# Approximate values from a learned model for possibly hypothetical materials (not simulated directly)

ML-hybrid DFT (HSE06) gives CaCrAl3O7 [P222, no. 16] a birefringence of 0.02.
ML-r2SCAN+rVV10 and HSE06 predicts that SnAg2F6 [P-1, no. 2] has a birefringence of 0.04.
ML-DFT (r2SCAN) gives ZnGeAsP [Cc, no. 9] a birefringence of 0.07.
ML-r2SCAN, of the electrons alone, at long wavelengths predicts that CsRbAs2P3S7 [P-1, no. 2] has a birefringence of 0.28.
ML-hybrid DFT (HSE06) predicts that KBiF4 [Pnma, no. 62] has a birefringence of 0.04.
ML-DFT (r2SCAN) gives NdInO3 [P6_3/mmc, no. 194] a birefringence of 0.02.
ML-hybrid DFT (HSE06) gives ordered In0.75Al0.25P [P-43m, no. 215] a birefringence of 0.00.
ML-hybrid DFT (HSE06) gives Cs2GeAs2 [Ibam, no. 72] a birefringence of 0.53.
ML-HSEsol, of the electrons alone, at long wavelengths predicts that InGa2P3 [Cm] has a birefringence of 0.02.
ML-hybrid DFT (HSE06) gives K2P2S6 [P2_1/m, no. 11] a birefringence of 0.24.
ML-DFT (r2SCAN) gives SrH2 [Pnma, no. 62] a birefringence of 0.03.
ML-HSE06, on the structure from r2SCAN+U, of the electrons alone, at long wavelengths gives ScIn2VO6 [R3] a birefringence of 0.07.